| Formula | Method | Remark | Barrier height Φ_Bn [eV] |
|---|---|---|---|
| MoS2 monolayer supported on Ti3C2Cl2 | ML-r2SCAN+rVV10 with HSE06 band edges | this method failed a lab check | 0.47 |
| monolayer SnS2 on Pt(111) | ML-r2SCAN+rVV10 with HSE06 band edges | this method failed a lab check | 0.33 |
| h-BN monolayer supported on Mg(10-10) | ML-r2SCAN+rVV10 with HSE06 band edges | this method failed a lab check | 2.19 |
| ZrSe3 monolayer supported on Ga(010) | ML-r2SCAN+rVV10 with HSE06 band edges | this method failed a lab check | 0.27 |
| monolayer Bi2Se3 on Cu(100) | ML-r2SCAN+rVV10 with HSE06 band edges | this method failed a lab check | -0.80 |
| Sb2Te3 monolayer supported on Cu3Au(111) | ML-r2SCAN+rVV10 with HSE06 band edges | this method failed a lab check | -0.26 |
| InSe monolayer supported on Ag(100) | ML-r2SCAN+rVV10 with HSE06 band edges | this method failed a lab check | 0.12 |
| MoSi2N4 monolayer supported on Td-WTe2 | ML-r2SCAN+rVV10 with HSE06 band edges | this method failed a lab check | 0.95 |
| PtTe2 monolayer supported on Ti(0001) | ML-r2SCAN+rVV10 with HSE06 band edges | this method failed a lab check | 1.06 |
| PdSe2 monolayer supported on Ta2Se | ML-r2SCAN+rVV10 with HSE06 band edges | this method failed a lab check | 0.60 |
| SnSe2 monolayer supported on Pd(100) | ML-r2SCAN+rVV10 with HSE06 band edges | this method failed a lab check | 0.15 |
| monolayer GeS on Ru(0001) | ML-r2SCAN+rVV10 with HSE06 band edges | this method failed a lab check | 0.87 |